Machine-learning estimates, not calculations

Q: What does ML-HSE06 give for a Na atom occupying a Hf site beside a Li_Hf substitution in HfZrO4 (Pc) (an ordered alloy) (remark: shallow levels aren't counted)?
A: The E(-2/-4) − E_VBM is 1.95 eV.

Task: estimate the ML-estimated HSE06 result for I substituting for O in the first coordination shell of the Co_i defect in rock-salt MgO (remark: shallow levels aren't counted).
Answer: transition level for +4/+3 relative to the VBM 0.76 eV

Q: What does surrogate HSE06 give for the Mo_Ga-S_O complex in beta-Ga2O3 (C2/m) (remark: shallow levels aren't counted)?
A: The (+1/0) level measured from the valence band maximum is 3.06 eV.

Q: What does ML-HSE give for Na in an interstitial position paired with vanadium in an interstitial position in wurtzite AlN (remark: shallow levels aren't counted)?
A: The ε(+3/+2) − E_v is 2.14 eV.

Task: estimate the estimated HSE06 result for a complex of substitutional arsenic on the zirconium sublattice and lanthanum in place of one zirconium atom in monoclinic ZrO2 (remark: shallow levels aren't counted).
Answer: thermodynamic charge transition level (+1/0) from the valence band 0.78 eV

Task: estimate the surrogate HSE06 result for W on Zn's site next to interstitial Na in zinc-blende ZnS (remark: shallow levels aren't counted).
Answer: ε(0/-1) referenced to the valence band edge 2.72 eV

Task: estimate the estimated HSE06 result for interstitial O and one Nb atom in place of a host Zn atom side by side in zinc-blende ZnTe (remark: shallow levels aren't counted).
Answer: transition level above valence band (0/-1) 1.83 eV

Q: What does ML-predicted HSE06 give for Cd in place of one Ca atom next to Zn in place of one Ca atom in fluorite CaF2 (remark: shallow levels aren't counted)?
A: The thermodynamic charge transition level (+3/+2) from the valence band is 0.1 eV.

Q: What does ML-predicted HSE06 give for the B_Zn-Se_Zn complex in zinc-blende ZnSe (remark: shallow levels aren't counted)?
A: The thermodynamic +1/-1 level above the valence band is 1.68 eV.

Task: estimate the estimated HSE06 result for Nb on La's site next to Sn on Al's site in rhombohedral LaAlO3 (remark: shallow levels aren't counted).
Answer: thermodynamic +1/0 level above the valence band 4.74 eV

Task: estimate the estimated HSE06 result for substitutional S on the O site next to the O-on-Sr substitution in tetragonal SrTiO3 (remark: shallow levels aren't counted).
Answer: 0/-1 level, VBM-referenced 2.53 eV

Task: estimate the ML-HSE06 result for F on N's site next to interstitial Na in c-BN (remark: shallow levels aren't counted).
Answer: ε(+2/+1) above the valence band maximum 2.63 eV

Task: estimate the surrogate HSE06 result for Ga on Hf's site next to interstitial H in HfSiO4 (I41/amd) (remark: shallow levels aren't counted).
Answer: ε(-2/-4) referenced to the valence band edge 6.91 eV

Task: estimate the ML-predicted HSE06 result for Ag on Al's site next to Si on Al's site in zinc-blende AlAs (F-43m) (remark: shallow levels aren't counted).
Answer: energy of the +1/0 transition above the valence band top 0.25 eV

Task: estimate the ML-predicted HSE06 result for the V_In-O_i pair in ZB InP (remark: shallow levels aren't counted).
Answer: transition level for +1/0 relative to the VBM 0.41 eV

Q: What does ML-HSE06 give for the H_i-Li_i pair in wurtzite ZnO (remark: shallow levels aren't counted)?
A: The thermodynamic +2/0 level above the valence band is 2.52 eV.

Q: What does ML-HSE06 give for the Al vacancy immediately neighbouring a vacant Al site in sapphire (Al2O3) (remark: shallow levels aren't counted)?
A: The transition level above valence band (+3/+2) is 0.12 eV.

Q: What does ML-HSE06 give for the Sr_Hf-Te_O pair in m-HfO2 (remark: shallow levels aren't counted)?
A: The transition level above valence band (+4/+2) is 1.52 eV.

Task: estimate the ML-predicted HSE06 result for Nb occupying one Si site directly beside the Na-on-Si substitution in α-quartz SiO2 (P3221) (remark: shallow levels aren't counted).
Answer: transition level above valence band (-1/-2) 3.32 eV

Q: What does surrogate HSE06 give for one Li atom in an interstitial position immediately neighbouring O at a site normally held by N in wurtzite GaN (P63mc) (remark: shallow levels aren't counted)?
A: The ε(+2/0) referenced to the valence band edge is 3.09 eV.

Task: estimate the ML-HSE06 result for a complex of a beryllium atom occupying a silicon site and tin on the carbon site in beta-SiC (remark: shallow levels aren't counted).
Answer: +2/+1 level, VBM-referenced 0.26 eV

Task: estimate the ML-predicted HSE06 result for the Mn_Si-Ti_Si pair in ZrSiO4 (I41/amd) (remark: shallow levels aren't counted).
Answer: thermodynamic charge transition level (+1/0) from the valence band 1.8 eV

Task: estimate the ML-predicted HSE06 result for the nearest-neighbour configuration of the Ag_Si substitutional defect and a single C atom replacing O in orthorhombic Si2N2O (remark: shallow levels aren't counted).
Answer: -3/-5 level relative to the VBM 5.04 eV

Q: What does surrogate HSE06 give for the nearest-neighbour pair of the Ti_W substitutional defect and C occupying one W site in bulk 2H-WS2 (remark: shallow levels aren't counted)?
A: The -2/-3 ionization level above the VBM is 1.5 eV.